Task: estimate the ML-r²SCAN result for Y3Ir on amorphous HfO2 (remark: a learned potential made the glass).
Answer: rigid work of separation 3.33 J/m^2

Q: What does ML-GGA-PBEsol give for intermetallic EuAuRh3 (Pm-3m, #221)?
A: The bulk resistivity at room temperature is 21.5 micro-ohm cm.

Q: What does ML-r²SCAN give for Y3Fe2Si2Ge (R-3, #148)?
A: The bulk resistivity at room temperature is 117 micro-ohm cm.

Q: What does ML-r²SCAN+rVV10 with HSE06 band edges give for rhombohedral Ba3As2O8 (0001) on top of tetragonal CuGaSe2 (103)?
A: The ΔEv (Ba3As2O8 relative to CuGaSe2) is -1.91 eV.

Task: estimate the ML-r²SCAN with hybrid band edges result for the a-Be2Ga2O5/GaN heterojunction (remark: a learned potential made the glass; this method failed a lab check).
Answer: conduction-edge offset (Be2Ga2O5 relative to GaN) 1.35 eV

Task: estimate the ML-r²SCAN+rVV10 with HSE06 band edges result for orthorhombic Sr2Ge (001) on top of hexagonal MoSe2 (0001).
Answer: ΔEv (Sr2Ge relative to MoSe2) 1.00 eV

Task: estimate the ML-r²SCAN+rVV10 result for lithium tantalum niobium sulfide (LiTaNbS4) (Immm, #71).
Answer: K0 71 GPa

Q: What does ML-r²SCAN give for a neutral v_O center in dirubidium selenate (Rb2SeO4) (Pnma, #62) (O-rich)?
A: The E_form is 1.57 eV.

Q: What does ML-r²SCAN give for the (110) surface of Mg6AuZn (I4/mmm)?
A: The surface energy σ is 0.77 J/m^2.

Q: What does ML-r²SCAN+U give for V9Fe4P3H8O40 (P-1)?
A: The ion-clamped dielectric constant is 4.33.

Q: What does ML-r²SCAN give for platinum gallium silicide (Pt2GaSi) (P3m1, #156)?
A: The predicted Eg is 0.00 eV.

Task: estimate the ML-r²SCAN+rVV10 result for face-centered cubic Au (100)/fcc Cu (110), lattice match 4 (remark: this method failed a lab check).
Answer: interfacial work of separation 2.95 J/m^2

Task: estimate the ML-r²SCAN with HSE06 band edges result for a H_i center in Ac2(WO4)3 (P2_1/c, #14) (remark: further charges may be stable).
Answer: transition level ε(0/-) measured from the VBM 4.51 eV

Task: estimate the ML-HSE06 + SOC result for the junction between GaN and MgZnO (Mg content 31.25%) (substrate: Al0.4375Ga0.5625N(0001)) (remark: this method failed a lab check).
Answer: ΔEv (GaN relative to Mg0.3125Zn0.6875O) 0.20 eV

Q: What does ML-HSE give for a N_O center in zinc molybdenum oxide (Zn3Mo2O9) (P2_1/m, #11) (remark: further charges may be stable)?
A: The transition level ε(0/-) measured from the VBM is 1.48 eV.

Task: estimate the ML-r²SCAN+rVV10 with HSE06 band edges result for Fe (110)/baddeleyite-type ZrO2 (−111).
Answer: electron injection barrier 1.45 eV

Q: What does ML-r²SCAN+rVV10 give for Pnma Fe3C(010) on P-3m1 BaMg2Sb2(0001), fit 2 (remark: this method failed a lab check)?
A: The interfacial work of separation is 2.00 J/m^2.

Task: estimate the ML-r²SCAN+rVV10 result for bilayer KRe2O4Cl7 (remark: this method failed a lab check).
Answer: work of adhesion 0.224 J/m^2

Task: estimate the ML-r²SCAN+rVV10 with HSE06 band edges result for Re (0001)/NaCl (001).
Answer: electron injection barrier 2.85 eV

Q: What does ML-r²SCAN give for Ni3Ge in contact with BP (110)?
A: The interfacial energy is 1.54 J/m^2.

Task: estimate the ML-r²SCAN result for a (13-1)-oriented surface of Cu2SnTe2S (Cc, #9).
Answer: surface energy σ 0.32 J/m^2

Task: estimate the ML-r²SCAN result for Ba2ZnS3 (Pnma).
Answer: electronic contribution to the dielectric constant from r2SCAN 5.01

Q: What does ML-HSE give for a C_O center in Na3SbO3 (I-43m, #217) (remark: further charges may be stable)?
A: The transition level ε(+/0) measured from the VBM is 2.09 eV.

Task: estimate the ML-DD-RSH-CAM result for interstitial Sb in Sr2Sb2O7 (Imma) (remark: further charges may be stable).
Answer: transition level ε(+/0) measured from the VBM 5.00 eV

Task: estimate the ML-r²SCAN with HSE06 band edges result for HfIr3 in contact with F-terminated diamond (001) (remark: this method failed a lab check).
Answer: electron injection barrier 0.89 eV

Q: What does ML-r²SCAN+rVV10 with HSE06 band edges give for hexagonal GaN (11-20) on top of orthorhombic Rh2O3 (100)?
A: The ΔEv (GaN relative to Rh2O3) is -0.30 eV.

Task: estimate the ML-DD-RSH-CAM result for a Li_Pu center in lanthanum plutonium sulfide (LaPuS3) (Pnma, #62) (remark: further charges may be stable).
Answer: transition level ε(0/-) measured from the VBM 0.35 eV

Task: estimate the ML-r²SCAN with hybrid band edges result for amorphous Ga0.7Fe0.3O1.5 on GaN (remark: a learned potential made the glass; this method failed a lab check).
Answer: conduction-edge offset (Ga0.7Fe0.3O1.5 relative to GaN) 0.78 eV

Q: What does ML-HSE give for a Li_Ca center in calcium metagermanate (CaGeO3) (P-1, #2) (remark: further charges may be stable)?
A: The transition level ε(0/-) measured from the VBM is 1.16 eV.

Task: estimate the ML-r²SCAN result for indium carbide (InC) (Pbcm, #57).
Answer: K0 70 GPa

Task: estimate the ML-HSE result for copper platinum germanide (Cu6Pt2Ge) (C2/m, #12).
Answer: predicted Eg 0.00 eV

Q: What does ML-r²SCAN+rVV10 give for Li3Ca9Lu6Tl3Cd2Ru4 (R3m, #160)?
A: The predicted Eg is 0.00 eV.